# Machine-learning estimates for known or invented materials

[ML-r²SCAN] BaCoGe in P4/nmm: shear modulus = 15 GPa
[ML-r²SCAN] amorphous Y2O3-ZrO2-HfO2-Ta2O5 (molar ratio 59.8:23:13.1:4.1) (remark: a learned potential made the glass): static dielectric constant = 20
[ML-r²SCAN] MgRhIn in Pnma: resistivity at 300 K = 14 μΩ cm
[ML-r2SCAN with hybrid band edges] La0.5Ge0.5O1.27N0.32/GaN insulator-semiconductor interface (remark: a learned potential made the glass; this method failed a lab check): electron barrier = 1.3 eV
[ML-r2SCAN+rVV10] ScTaO3S in Pm: shear modulus = 68 GPa
[ML-r²SCAN] Rb2PoS4 in I4/mmm: hole mass = 1.2 m_e
[ML-r2SCAN with HSE06 band edges] CuNiVO4 in Cmcm, copper monovacancy (v_Cu) (remark: further charges may be stable): transition level above valence band (0/-1) = 0.5 eV
[ML-r²SCAN] Ba9Ca17VO27 in P3m1: estimated band gap = 0.8 eV